Estimated by a model fitted to DFT

Fd-3m ZrMo2 (100) with a Pm-3n niobium-germanium (100) overlayer by surrogate r2SCAN+rVV10 → W_sep 5.57 J m-2
P42/mnm iridium oxide (110) with a P63/mmc thallium (0001) overlayer by surrogate r2SCAN+rVV10 → W_sep 1.76 J m-2